Q: What does ML-r²SCAN+rVV10 with HSE06 band edges give for I4_1/amd ZrSiO4(100)/I4/mmm RbAgO(100)?
A: The valence band lineup (film measured from the substrate) is -1.92 eV.

Q: What does ML-r²SCAN+rVV10 with HSE06 band edges give for Pm-3m Na3OCl(100)/Pnna BiTaO4(100), lattice match 2?
A: The valence band lineup (film measured from the substrate) is 0.51 eV.

Q: What does ML-r²SCAN+rVV10 with HSE06 band edges give for Cmc21 SrBi2Ta2O9(100) on Fm-3m CaSe(100)?
A: The valence band lineup (film measured from the substrate) is -1.88 eV.

Q: What does ML-r²SCAN+rVV10 with HSE06 band edges give for R-3m RbLuS2(0001)/P-3m1 HfS2(0001)?
A: The valence band lineup (film measured from the substrate) is 1.28 eV.

Task: estimate the ML-r²SCAN+rVV10 with HSE06 band edges result for P4_2/mnm MgF2(110)/P-4m2 InGaSb2(100) [zincblende (110)], lattice match 2.
Answer: valence band lineup (film measured from the substrate) -6.74 eV

Q: What does ML-r²SCAN+rVV10 with HSE06 band edges give for R-3m KBiS2(10-14)/Im-3 IrP3(100)?
A: The valence band lineup (film measured from the substrate) is -1.88 eV.

Q: What does ML-r²SCAN+rVV10 with HSE06 band edges give for F-43m ZnSe(110)/Ia-3 In2O3(110)?
A: The valence band lineup (film measured from the substrate) is 1.97 eV.

Task: estimate the ML-r²SCAN+rVV10 with HSE06 band edges result for R-3 SbI3(0001)/I4_1/amd LuPO4(110).
Answer: valence band lineup (film measured from the substrate) 2.74 eV

Task: estimate the ML-r²SCAN+rVV10 with HSE06 band edges result for P-3m1 CaO2H2(0001) on Fd-3m N(110).
Answer: valence band lineup (film measured from the substrate) 2.28 eV

Task: estimate the ML-r²SCAN+rVV10 with HSE06 band edges result for F-43m GaAs(100)/P2_1 HfZrO4(001) [ferroelectric hafnia (100)].
Answer: valence band lineup (film measured from the substrate) 4.24 eV

Task: estimate the ML-r²SCAN+rVV10 with HSE06 band edges result for P-3m1 MgI2(0001)/R-3c RhF3(10-14).
Answer: valence band lineup (film measured from the substrate) 0.03 eV

Q: What does ML-r²SCAN+rVV10 with HSE06 band edges give for Fdd2 PtF4(010) on P-3m1 MgBe2N2(0001)?
A: The valence band lineup (film measured from the substrate) is -1.15 eV.